Estimates for ideal, clean interfaces

Q: What does estimated r2SCAN+rVV10 give for Al(111) on CoSi(110) (FeSi structure) (remark: this method has passed no lab check, and failed one on pairs that react)?
A: The work of separation is 2.3 J/m².

Q: What does estimated r2SCAN+rVV10 give for Pm-3m HoRh(110) on R-3m RbNdSe2(10-14) (remark: this method failed a lab check: work of separation)?
A: The work of separation is 1.14 J/m².

Task: estimate the estimated r2SCAN+rVV10 result for cubic FeNi3(100) on face-centered cubic Al(111).
Answer: work of separation 4.65 J/m²

Task: estimate the estimated r2SCAN+rVV10 result for face-centered cubic Pd(110) on FeB-type TiB(001).
Answer: work of separation 4.78 J/m²

Q: What does estimated r2SCAN+rVV10 give for cubic TbHg(100) on tetragonal BaWO4(001) (remark: this method failed a lab check: work of separation)?
A: The work of separation is 1.39 J/m².

Task: estimate the estimated r2SCAN+rVV10 result for NaCl-type ThP(100) on orthorhombic PrScO3(101) (remark: this method failed a lab check: work of separation).
Answer: work of separation 1.69 J/m²

Task: estimate the estimated r2SCAN+rVV10 result for P63/mmc SrIn2P2(0001) on F-43m SiGe(110).
Answer: work of separation 2.04 J/m²

Q: What does estimated r2SCAN+rVV10 give for delafossite PtCoO2(11-20) on orthorhombic ScAlN2(100) [wurtzite (11-20)] (remark: this method failed a lab check: work of separation)?
A: The work of separation is 2.13 J/m².

Q: What does estimated r2SCAN+rVV10 give for hexagonal Re(10-11) on hexagonal MoN(11-20)?
A: The work of separation is 5.01 J/m².

Q: What does estimated r2SCAN+rVV10 give for cubic MgAg(110) on face-centered cubic Pt(110)?
A: The work of separation is 3.74 J/m².

Task: estimate the estimated r2SCAN+rVV10 result for B1 LaBi(100) on cubic BAs(100) (remark: this method failed a lab check: work of separation).
Answer: work of separation 1.37 J/m²

Q: What does estimated r2SCAN+rVV10 give for tetragonal TaP(001) on tetragonal Cu2HgSiTe4(110) (remark: this method failed a lab check: work of separation)?
A: The work of separation is 2.54 J/m².

Task: estimate the estimated r2SCAN+rVV10 result for Pnma YAlO3(001) on Fm-3m Rb2TeCl6(110).
Answer: work of separation 0.39 J/m²

Task: estimate the estimated r2SCAN+rVV10 result for tetragonal MgF2(100) on SnSe(100) [Pnma].
Answer: work of separation 0.24 J/m²

Task: estimate the estimated r2SCAN+rVV10 result for V(110) on B-terminated MoB2(0001) (remark: this method has passed no lab check, and failed one on pairs that react).
Answer: work of separation 6.09 J/m²

Q: What does estimated r2SCAN+rVV10 give for NiAs-type RhTe(10-11) on α-CaF2(111) (remark: this method failed a lab check: work of separation)?
A: The work of separation is 0.47 J/m².

Q: What does estimated r2SCAN+rVV10 give for cubic TiIr3(110) on chalcopyrite MgGeP2(100) (remark: this method failed a lab check: work of separation)?
A: The work of separation is 3.47 J/m².

Q: What does estimated r2SCAN+rVV10 give for trigonal SnSe2(0001) on wurtzite-stannite Cu2HgSiSe4(010)?
A: The work of separation is 0.3 J/m².

Task: estimate the estimated r2SCAN+rVV10 result for Al3Sc(111) on Bi2O3(010) (bismite structure) (remark: this method failed a lab check: a work of adhesion's change between two substrates).
Answer: work of separation 1.2 J/m²

Q: What does estimated r2SCAN+rVV10 give for FeSi-type PdGa(100) on Cu3Au-type HfIr3(100)?
A: The work of separation is 3.89 J/m².

Task: estimate the estimated r2SCAN+rVV10 result for orthorhombic Ti3B4(001) on tetragonal TeO2(101) (remark: this method failed a lab check: work of separation).
Answer: work of separation 3.38 J/m²

Q: What does estimated r2SCAN+rVV10 give for AlB2-type YbSi2(11-21) on cementite-type Cr3C(010)?
A: The work of separation is 4.84 J/m².

Q: What does estimated r2SCAN+rVV10 give for P63/mmc Ti3Al(0001) on P-3m1 SiTe2(0001)?
A: The work of separation is 2.56 J/m².

Q: What does estimated r2SCAN+rVV10 give for rhombohedral Ba2PCl(10-14) on orthorhombic Te2SO7(010)?
A: The work of separation is 0.56 J/m².

Task: estimate the estimated r2SCAN+rVV10 result for P-62m Pt2Ge(10-10) on I4/m Nb5Se4(110).
Answer: work of separation 1.75 J/m²

Q: What does estimated r2SCAN+rVV10 give for cubic V3Ge(111) on cubic V3Si(100)?
A: The work of separation is 4.53 J/m².

Task: estimate the estimated r2SCAN+rVV10 result for B2 PrHg(111) on cubic SiGe(110) (remark: this method failed a lab check: work of separation).
Answer: work of separation 2.26 J/m²

Q: What does estimated r2SCAN+rVV10 give for hexagonal AlB2(10-11) on rhombohedral CaGa2As2(11-20) (remark: this method failed a lab check: work of separation)?
A: The work of separation is 1.17 J/m².

Q: What does estimated r2SCAN+rVV10 give for cubic VN(100) on body-centered cubic V(110)?
A: The work of separation is 4.39 J/m².

Task: estimate the estimated r2SCAN+rVV10 result for bct In(101) on monoclinic Ga4GeO8(20-1) (remark: this method failed a lab check: work of separation).
Answer: work of separation 0.62 J/m²

Q: What does estimated r2SCAN+rVV10 give for hexagonal Ti(0001) on cubic Fe(100)?
A: The work of separation is 5.13 J/m².

Q: What does estimated r2SCAN+rVV10 give for tetragonal WSi2(001) on orthorhombic inverse perovskite Sr3SiO(010) (remark: this method failed a lab check: work of separation)?
A: The work of separation is 1.93 J/m².